Estimates from a network trained on simulations for possibly hypothetical materials (not first-principles results).

We ran ML-r²SCAN on CaRhSi2 (space group I4/mmm) and found that its colour CIELAB (L*) is 81.5.
We ran ML-r²SCAN on Ta9Al4As2 (space group P-62m) and found that its colour CIELAB (L*) is 78.2.
When Ca2AgSb4 (space group P-4m2) is calculated with ML-r2SCAN+rVV10, the colour CIELAB (L*) is 76.4.
We ran ML-r²SCAN on CaPdAuGe (space group F-43m) and found that its colour CIELAB (L*) is 81.0.